| formula | space group | case | theory | remark | result |
|---|---|---|---|---|---|
| Ni₃Ga₃Al | R3m | - | ML-HSE | - | predicted energy band gap 0.0 eV |
| ZnO | Fm3̄m | O vacancy diffusion, ion charge: -2, path: the easiest | ML-HSE06 on a learned potential's paths | - | activation barrier for hopping 1.4 eV |
| BaS3 | P-421m | F on S's site | ML-DD-RSH-CAM | further charges may be stable | (0/+) defect level above the top of the valence band 0.5 eV |
| amorphous niobium tantalum boron oxynitride (Nb₀.₅₇Ta₀.₂₉B₀.₁₄O₁.₈₃₆N₀.₃₅) | - | - | ML-r²SCAN+rVV10 | a learned potential made the glass | Young's modulus of elasticity 90 GPa |
| SrNbO₃ | Pnma | - | ML-r²SCAN | - | modulus of rigidity 77 GPa |
| HgCdTe₂(001) [zincblende (100)] covered by Sr₂Sn(001) | - | - | ML-r²SCAN+rVV10 with HSE06 band edges | - | valence band lineup (Sr₂Sn measured from HgCdTe₂) 0.8 eV |
| Cd₈In₂Te₃Se₇S₄ | I4̄ | - | ML-r²SCAN and r²SCAN+rVV10 | - | static dielectric constant 11 |
| SrSc₃As₃ (101̄0) | P6₃/mmc | - | ML-r²SCAN | - | surface energy 0.8 J/m2 |